# ML estimates (not first-principles results)

## Ta (100) on an AlGaN2 (010) [wurtzite (10-10)] substrate, fit 2
ML-r2SCAN+rVV10 with HSE06 band edges results
remark: this method failed a lab check
φBn: 1.62 eV

## Ge1 N2 Zn1 (110) (Pna21, #33)
ML-r²SCAN results
specific surface energy: 1.96 J m-2